{"compound": "Pb2ReO5", "space_group": "P-1", "system": "(001) surface", "method": "ML-r²SCAN", "ionization potential (IP) [eV]": 4.55}
{"compound": "In₃Ta/HfO₂ interface", "method": "ML-r²SCAN", "remark": "a learned potential made the glass; this method failed a lab check", "metal gate effective work function [eV]": 4.00}
{"compound": "TaCdCs₂S₂", "space_group": "R3m", "method": "ML-r2SCAN+rVV10", "ΔEf [eV atom⁻¹]": -0.95}
{"compound": "Sr2Cu2ZnO2S2", "space_group": "I4/mmm", "system": "neutral O vacancy, O-rich", "method": "ML-r²SCAN", "formation energy E_f [eV]": 4.93}
{"compound": "orthorhombic Si₂N₂O(100) on top of cubic LaAlO₃(110)", "method": "ML-r2SCAN+rVV10", "remark": "this method failed a lab check", "work per unit area to separate the interface into two free surfaces [J m⁻²]": 3.54}
{"compound": "MnHf₃C₄", "space_group": "R-3m", "method": "ML-r²SCAN", "incompressibility [GPa]": 238}
{"compound": "trigonal SnS₂(0001)/cubic PbTe(100) heterojunction", "method": "ML-r2SCAN+rVV10 with HSE06 band edges", "valence-band edge of SnS₂ above that of PbTe [eV]": -2.20}
{"compound": "B1 MgO(100)/orthorhombic AlO₂H(100) heterojunction", "method": "ML-r2SCAN+rVV10 with HSE06 band edges", "valence-band edge of MgO above that of AlO₂H [eV]": 1.25}
{"compound": "orthorhombic Zr₃AlN(001) contact on hexagonal Si₃N₄(10-10), coincidence cell 2", "method": "ML-r2SCAN+rVV10 with HSE06 band edges", "remark": "this method failed a lab check", "n-SBH [eV]": 3.14}
{"compound": "bct In(101) on top of orthorhombic CaSnO₃(010)", "method": "ML-r2SCAN+rVV10", "remark": "this method failed a lab check", "work per unit area to separate the interface into two free surfaces [J m⁻²]": 1.17}
{"compound": "C8H8Cd2N16", "space_group": "P21/c", "system": "(11-1) surface", "method": "ML-r2SCAN+rVV10", "surface energy per unit area [J m⁻²]": 0.26}
{"compound": "solid solution of zinc in aluminum at a temperature of 750 K", "method": "ML-r²SCAN", "free energy change per solute atom on segregation from the bulk to grain boundaries [eV]": -0.16}
{"compound": "TiFe₄", "space_group": "I4/mmm", "method": "ML-GGA-PBEsol", "incompressibility [GPa]": 196}
{"compound": "C₉H₁₄N₂O₆", "space_group": "P-3", "method": "ML-r2SCAN+rVV10", "estimated bandgap energy [eV]": 4.16}
{"compound": "Ca₉CuPd₈NiZr₉", "space_group": "I-4m2", "system": "(100) surface", "method": "ML-r²SCAN", "surface energy per unit area [J m⁻²]": 1.04}
{"compound": "V4W4Mo3", "space_group": "C2/m", "method": "ML-r²SCAN", "incompressibility [GPa]": 262}
{"compound": "bilayer GaHBr", "method": "ML-r2SCAN+rVV10", "remark": "this method failed a lab check", "energy per unit area required to separate the layers [J m⁻²]": 0.170}
{"compound": "Ti9P6Pt5Rh3W", "space_group": "P-4m2", "method": "ML-r²SCAN", "unscreened plasma frequency [eV]": 2.18}
{"compound": "non-crystalline Si₂₀.₁Al₁₃.₉Sr₂.₆O₆₃.₅", "method": "an ML model of a learned potential", "density (d) [g cm⁻³]": 2.55}
{"compound": "non-crystalline GeSb (atomic ratio Ge:Sb = 78:22)", "method": "ML-r2SCAN+D3", "remark": "a learned potential made the glass", "formation energy E_f [eV atom⁻¹]": -0.06}
{"compound": "solid solution of calcium in cobalt at a temperature of 600 K", "method": "ML-r²SCAN", "free energy change per solute atom on segregation from the bulk to grain boundaries [eV]": -1.49}
{"compound": "4H-SiC covered by Sn₀.₈Tb₀.₂O₁.₉", "method": "ML-r2SCAN with hybrid band edges", "remark": "a learned potential made the glass; this method failed a lab check; 4f levels left out", "electron barrier height [eV]": -1.69}
{"compound": "amorphous Si15S47Te38", "method": "an ML model of a learned potential", "density (d) [g cm⁻³]": 3.57}
{"compound": "Zn₂W₃O", "space_group": "Pmm2", "system": "neutral missing zinc atom, Zn-rich limit", "method": "ML-r²SCAN", "formation energy E_f [eV]": 1.25}